formula, space group, theory, spin-splitting coefficient αCB [eV Å]
Cs2LaSm2AgO6, Cc, ML-r2SCAN + spin-orbit coupling, 0.0715
LaTiTaO6, No. 163, ML-r2SCAN + spin-orbit coupling, 0.0000
GaP3O9, No. 11, ML-r2SCAN + spin-orbit coupling, 0.0000
ordered Sn0.25Ge0.75Se, No. 6, ML-r2SCAN + spin-orbit coupling, 0.2413
HfO(SeO4), No. 62, ML-r2SCAN + spin-orbit coupling, 0.0000
KBeScSe3, Cmcm, ML-r2SCAN + spin-orbit coupling, 0.0000
C8H8Ni2O4, No. 107, ML-r2SCAN + spin-orbit coupling, 0.0716
InBiO3, No. 160, ML-r2SCAN + spin-orbit coupling, 0.6313
TiO(NO3)2, No. 82, ML-r2SCAN + spin-orbit coupling, 0.0507
BaTa2O6, No. 70, ML-r2SCAN + spin-orbit coupling, 0.0000
CaSrZnF6, No. 31, ML-r2SCAN + spin-orbit coupling, 0.0510
CeUO5, No. 15, ML-r2SCAN + spin-orbit coupling, 0.0000